Estimates, from a fitted model

Columns: ML-estimated highest phonon frequency ω_max [wavenumbers]; ML-estimated enthalpy of formation [eV atom⁻¹]; ML-estimated volume per atom V₀ [Å³]; ML-estimated incompressibility [gigapascals]
YNiAsO [No. 129] 490 -1.97 15.45 110
Rb2KMnC6O6 1875 -1.19 16.06 38
Ca11Sn3N8 590 -0.95 18.89 69
Ni4O 410 -0.32 10.40 180
Ga(BrO<sub>3</sub>)<sub>3</sub> 890 -0.33 14.77 26
Ti<sub>8</sub>Ba<sub>4</sub>ScFeO<sub>23</sub> 835 -3.28 12.47 130
MgSO3 1070 -2.12 12.33 67
Hf7O16Ti 794 -3.73 11.38 180
Eu<sub>0.8</sub>Gd<sub>1.2</sub>NiMnO<sub>6</sub> 660 -2.73 11.16 170
Y2Se3 224 -2.14 27.8 55
La2MnCo0.03Ni0.97Pb0.1O6 660 -2.79 11.73 150
Cs<sub>4</sub>Li<sub>6</sub>FeW<sub>2</sub>Cl<sub>20</sub> 387 -1.81 25.6 18
NbCuF<sub>7</sub> 764 -2.75 13.99 16
Cd2Co2O7 738 -1.01 11.64 130
Pt<sub>0.9</sub>Ti<sub>0.1</sub>SiO<sub>4</sub> [No. 141] 1007 -1.91 11.63 140
K<sub>2</sub>LiSc<sub>0.96</sub>Cr<sub>0.04</sub>F<sub>6</sub> 536 -3.61 13.70 48